Estimated by a model fitted to DFT

Task: estimate the ML-estimated r2SCAN+rVV10 result for NbIr(110) (P4/mmm) on Bi2Se3O10(100) (C2/c) (remark: this method failed a lab check: work of separation).
Answer: work of interfacial separation 3.92 J m⁻²